ML-RPBE gives a (001)-oriented surface of tetragonal NaCuGe [I4/mmm] a ΔE_H (RPBE) of 0.36 eV.

ML-r2SCAN+rVV10 gives cubic SrTiO3(100) on top of cubic Mg2Si(110) (remark: this method failed a lab check) an interface separation energy of 1.31 J m⁻².

ML-r2SCAN meta-GGA predicts that IrSn2 on ZnO(000-1) has an energy per unit interface area of 1.22 J m⁻².

ML-r2SCAN meta-GGA gives a neutral missing nitrogen atom in orthorhombic copper nitride (Cu3N) [Pnma] (N-rich) an energy of formation of 0.42 eV.

ML-r2SCAN meta-GGA gives Ni7Au [Fm-3m] a free-carrier plasma frequency of 6.03 eV.

ML-r2SCAN+rVV10 gives a (01-12)-oriented surface of rhombohedral tin (Sn) [R-3m] a work function of 4.25 eV.

ML-r2SCAN+rVV10 predicts that non-crystalline (Al2O3)0.352(Ga2O3)0.248(TiO2)0.4 (remark: a learned potential made the glass) has a volumetric mass density of 3.96 g/cm3.

ML-r2SCAN meta-GGA gives a Fe3Ir/SiO2 stack (remark: a learned potential made the glass; this method failed a lab check) an effective metal work function of 4.34 eV.